ML estimates for materials that may not exist (not simulated directly)

Crystal  Space group  Case  Functional  E_surf [J m-2]
Ca2NiRh  Fm-3m, no. 225  (1 0 0) surface  ML-r2SCAN meta-GGA  0.98